Machine-learning estimates, not calculations

We ran ML-estimated HSE06 on migration of the Zr_{C}–V_{C} pair in 4H-SiC (P6_3mc, hexagonal) (q=0) and found that its migration barrier is 5.59 eV. We ran surrogate r2SCAN on interstitial Co (Co_{i}) diffusion in wurtzite GaN (P6_3mc, hexagonal) (q=+3) and found that its migration barrier is 2.2 eV. We ran ML-predicted r2SCAN on migration of the N_{O}–V_{O} pair in bixbyite In2O3 (Ia-3, cubic) (q=+3) and found that its migration barrier is 1.49 eV. When a Li-on-Si substitution complexed with a Nb-on-Zr substitution in ZrSiO4 (I4_1/amd, tetragonal) is calculated with estimated HSE06 (remark: shallow levels aren't counted), the transition level above valence band (0/-1) is 1.91 eV. We ran ML-estimated r2SCAN on interstitial Nb (Nb_{i}) diffusion in tetragonal SnO (P4/nmm, tetragonal) (q=+2) and found that its migration barrier is 1.13 eV. We ran estimated r2SCAN on interstitial Sn (Sn_{i}) diffusion in zinc-blende ZnTe (F-43m, cubic) (q=+2) and found that its migration barrier is 1.05 eV. We ran surrogate HSE06 on Cd on Zr's site next to interstitial H in monoclinic ZrO2 (P21/c) (remark: shallow levels aren't counted) and found that its transition level above valence band (-1/-3) is 4.53 eV. When a vacancy of Al next to a vacancy of Al in α-Al2O3 (R-3c) is calculated with estimated HSE06, the binding energy (positive if they attract) (v_Al(+1) + v_Al(+2) → v_Al–v_Al(+3)) is 0.38 eV. We ran ML-estimated HSE06 on a Be-on-Hf substitution complexed with an O self-interstitial in ordered Hf0.5Zr0.5O2 (Pc, monoclinic) (ordered alloy) (remark: shallow levels aren't counted) and found that its transition level above valence band (+1/0) is 0.93 eV. When interstitial Ta (Ta_{i}) diffusion in zinc-blende GaAs (F-43m, cubic) (q=+2) is calculated with ML-r2SCAN, the migration barrier is 1.82 eV. We ran ML-predicted HSE06 on Be on Si's site next to P on O's site in α-quartz SiO2 (P3221) and found that its binding energy (positive if they attract) (Be_Si(-1) + P_O(0) → Be_Si–P_O(-1)) is 3.42 eV. When a B-on-Ti substitution complexed with a Ta-on-Ti substitution in anatase (TiO2) is calculated with ML-estimated HSE06, the binding energy (positive if they attract) (B_Ti(0) + Ta_Ti(+1) → B_Ti–Ta_Ti(+1)) is 0.15 eV.